However they are worded, all statements below give machine-learned estimates of the named method's results, not calculations or measurements. Some random noise has been added.

We consider N on a host lattice site next to Sb on a host lattice site in Ge, for which the ML-HSE06 defect-pair binding energy (all species neutral, positive for attraction) is 1.2 eV.
Within ML-HSE06, the incremental interstitial binding energy for a single Pd interstitial trapped by a cluster of two Si substituted next to a vacancy in Ge (Fd-3m) (remark: all defects neutral) comes to 3.96 eV.
As for La on a host lattice site and substitutional Te on the Si site side by side in silicon, the pair stabilization energy (energy saved by combining two neutral defects into a neutral complex) with ML-HSE06 comes out at 2.66 eV.
ML-HSE06 overall cluster binding energy (all species neutral, positive when more stable than the fully separated parts) for a vacant site bordered by one C and three Be in substitutional positions in Si: 4.8 eV.
For the pair binding strength (energy by which the neutral pair lies below its separate neutral constituents) for the first-neighbour pair formed by an extra Ni atom between lattice sites and one vanadium atom in place of a host Si atom in SiGe, the ML-HSE06 value is about 0.99 eV.
With exchange and correlation described by ML-HSE06, the pair binding energy (energy of the isolated neutral defects minus that of the neutral pair) for the first-neighbour pair formed by substitutional Mg on the Si site and Ca on the Si sublattice in Si (Fd-3m) is 2.2 eV.
If ML-HSE06 is used for the complex formed when Pd at an interstitial site joins a vacancy whose nearest neighbours include three C in Si (Fd-3m), the resulting incremental binding energy (separate cluster and interstitial minus the combined complex, all neutral) is 3.5 eV.
The ML-HSE06 prediction for the pair binding strength (energy by which the neutral pair lies below its separate neutral constituents) of As substituting for Ge paired with the Mg_Ge substitutional defect at nearest-neighbour distance in Ge is about 2.1 eV.
Evaluating the neutral binding energy (referenced to the two isolated neutral defects, positive if pairing is favoured) for the 1NN complex of a substitutional N atom with an extra B atom between lattice sites in Ge (Fd-3m) with ML-HSE06 gives 4.2 eV.
Checked the ML-HSE06 pair binding strength (energy by which the neutral pair lies below its separate neutral constituents) for the nearest-neighbour configuration of one C atom in place of a host Si atom and substitutional Na on the Si site in SiGe, ordered as zinc blende (the real alloy is random) and got 0.0 eV.
Our ML-HSE06 estimate of the pairing energy (isolated neutral defects minus neutral pair, positive if bound) for W substituting for Si and a single Se atom replacing Si on neighbouring sites in silicon is 1.42 eV.
If you need the binding energy for Si (Fd-3m) with a single Sc interstitial sitting right next to the Mo_Si substitutional defect (remark: all defects neutral), ML-HSE06 gives 2.1 eV.
According to ML-HSE06, the pairing energy (isolated neutral defects minus neutral pair, positive if bound) for one Zn atom in an interstitial position adjacent to Pt at an interstitial site in SiGe, ordered as zinc blende (the real alloy is random) equals 0.9 eV.
System: SiGe, ordered as zinc blende (the real alloy is random) containing Ga at a site normally held by Si and La on the Si sublattice as nearest neighbours (remark: all defects neutral); functional: ML-HSE06; binding energy: 0.6 eV.
Entry for the first-neighbour pair formed by the Zr-on-Ge substitution and a single W interstitial in Ge (Fd-3m): ML-HSE06 binding energy (neutral pair relative to its separate neutral parts, positive if bound) = 2.05 eV.
ML-HSE06 | a vacancy whose nearest neighbours include one P and three C in Ge (remark: all defects neutral) | total binding energy | about 2.3 eV
